Estimates from a network trained on simulations for real and hypothetical materials (not simulated directly).

C14H20N2LiO2P [Cc] by ML-r2SCAN+rVV10 -> hole effective mass m_h* 13.2 m_0
Mn3CrO4 [Cmmm] by ML-r2SCAN+U -> hole effective mass m_h* 2.08 m_0
K2AgAsCl6 [R-3] by ML-r2SCAN+rVV10 -> hole effective mass m_h* 0.54 m_0
CsMnBi [Immm] by ML-r2SCAN+rVV10 -> hole effective mass m_h* 0.77 m_0
Bi(NbF6)F2 [P21/m] by ML-r2SCAN+rVV10 -> hole effective mass m_h* 3.4 m_0
Sr2YVO6 [C2/m] by ML-DFT (r2SCAN) -> hole effective mass m_h* 2.77 m_0
Sr3Eu2ScBi3O12 [Pmm2] by ML-DFT (r2SCAN) -> hole effective mass m_h* 1.67 m_0
CrPuO4(OH)2 [P-1] by ML-DFT (r2SCAN) -> hole effective mass m_h* 2.32 m_0
NaSnVO5 [C2/c] by ML-DFT (r2SCAN) -> hole effective mass m_h* 3.00 m_0
Li6MgO4 [Cmcm] by ML-DFT (r2SCAN) -> hole effective mass m_h* 3.3 m_0
C30H32Cl2Mn2N6O2S2 [C2/m] by ML-r2SCAN+rVV10 -> hole effective mass m_h* 19.3 m_0
Na4BiInO6 [C2] by ML-DFT (r2SCAN) -> hole effective mass m_h* 7.9 m_0